The (110) surface of NbRu3 (Pm-3m) was studied in ML-r²SCAN, where its *H2O adsorption energy ΔE from r2SCAN equals -0.76 eV.
The (001) surface of Ca2ErBiO6 (P21/c) was studied in ML-RPBE, where its carbon adsorption energy calculated with the RPBE functional equals 3.32 eV.
Within an ML model of the study of adsorption in HSE06+D4 (starting from r2SCAN+rVV10's structures), the (11-21) surface of Fe3Si (P63/mmc) is found to have an adsorption energy ΔE_O calculated with HSE06+D4 of -0.61 eV.
The (001) surface of ScAlSn (Cmcm) was studied in an ML model of the study of adsorption in HSE06+D4 (starting from r2SCAN's structures), where its adsorption energy ΔE_H calculated with HSE06+D4 equals -0.31 eV.
Within ML-r²SCAN, the (10-12) surface of VAlB (P63/mmc) is found to have a N adsorption energy (r2SCAN) of -1.95 eV.
Within ML-r²SCAN, the (102) surface of ZrTeO5 (Pc) is found to have a Cl adsorption energy (r2SCAN) of -0.18 eV.
The (100) surface of CaBiReO6 (P-421m) was studied in an ML model of the study of adsorption in HSE06 (starting from r2SCAN's structures), where its CO adsorption energy (HSE06) equals -0.18 eV.
The (0001) surface of La3Ge4Pd9Au7 (R3m) was studied in ML-RPBE, where its carbon adsorption energy calculated with the RPBE functional equals 3.91 eV.
The (112) surface of CeSmSi4 (I-4m2) was studied in ML-r²SCAN, where its *CO adsorption energy ΔE from r2SCAN equals -0.94 eV.
Within an ML model of the study of adsorption in HSE06+D4 (starting from r2SCAN+rVV10's structures), the (110) surface of LiTbTe2 (I-42d) is found to have an adsorption energy E_ads of CO calculated using HSE06 with the D4 dispersion correction of -0.64 eV.
Within an ML model of the study of adsorption in HSE06 (starting from r2SCAN's structures), the (121) surface of Ni2CuGa (I4/m) is found to have a HSE06 ΔE_ads(S) of -1.57 eV.
Within ML-RPBE, the (10-10) surface of InVCl3 (P63/mmc) is found to have a nitrogen adsorption energy calculated with the RPBE functional of 1.37 eV.
The (111) surface of Ni2AlGa (Fm-3m) was studied in ML-r²SCAN, where its *CO adsorption energy ΔE from r2SCAN equals -1.38 eV.
The (110) surface of VRh2Ta (Fm-3m) was studied in ML-r²SCAN, where its *CH3 adsorption energy ΔE from r2SCAN equals -0.04 eV.
The (100) surface of MoMn2PtN (P4/mmm) was studied in an ML model of the study of adsorption in HSE06 (starting from r2SCAN's structures), where its OH adsorption energy (HSE06) equals -0.80 eV.
The (101) surface of Y17Se24 (I-4) was studied in ML-BEEF-vdW, on RPBE's structures, where its BEEF-vdW nitrogen adsorption energy E_ads equals -1.22 eV.
Within ML-RPBE, the (11-21) surface of TaCoGe (P-62m) is found to have a nitrogen adsorption energy calculated with the RPBE functional of -1.43 eV.
The (100) surface of Mg3Ag12Ga (P4/mmm) was studied in ML-RPBE, where its E_ads of CO (RPBE) equals -0.20 eV.
Within ML-RPBE, the (21-32) surface of NaMgB4 (P6/mmm) is found to have an E_ads of CO (RPBE) of -1.43 eV.
The (100) surface of HoNbAs (Pnma) was studied in an ML model of the study of adsorption in HSE06 (starting from r2SCAN+rVV10's structures), where its HSE06 ΔE_ads(H) equals -1.34 eV.
Within ML-RPBE, the (01-12) surface of Zn3Co2Si2B4Os4 (R3m) is found to have an oxygen adsorption energy calculated with the RPBE functional of -0.47 eV.
Within ML-r²SCAN, the (101) surface of Hf5ZrN6 (C2/c) is found to have a *H2O adsorption energy ΔE from r2SCAN of -1.00 eV.
The (001) surface of In4HfN5 (I4/m) was studied in ML-r²SCAN, where its F adsorption energy (r2SCAN) equals -0.96 eV.
Within an ML model of the study of adsorption in HSE06 (starting from r2SCAN's structures), the (10-14) surface of Sn9MoW5Au3 (R3) is found to have a HSE06 ΔE_ads(N) of -0.48 eV.